Surrogate-model predictions

* PdCoO2(01-15)/YPd3(100): ML-r2SCAN+rVV10 work of separation 3.02 J/m²
* Ca(100)/RbNdS2(10-14): ML-r2SCAN+rVV10 (remark: this method failed a lab check: work of separation) work of separation 0.69 J/m²
* PdCoO2(0001)/NdB6(111): ML-r2SCAN+rVV10 work of separation 4.28 J/m²
* Tl(0001)–C54-structured TiSi2(010) interface: ML-r2SCAN+rVV10 (remark: this method has passed no lab check, and failed one on pairs that react) work of separation 1.23 J/m²
* CsPbCl3(110)/MgGeN2(010): ML-r2SCAN+rVV10 work of separation 0.59 J/m²
* FeAl6(001)/RbHoSe2(0001): ML-r2SCAN+rVV10 (remark: this method failed a lab check: work of separation) work of separation 0.25 J/m²
* Ag(100)/Th2N2Te(103): ML-r2SCAN+rVV10 (remark: this method failed a lab check: work of separation) work of separation 1.1 J/m²
* Zr(0001)–CoO-terminated PtCoO2(01−11) interface: ML-r2SCAN+rVV10 (remark: this method has passed no lab check, and failed one on pairs that react) work of separation 4.97 J/m²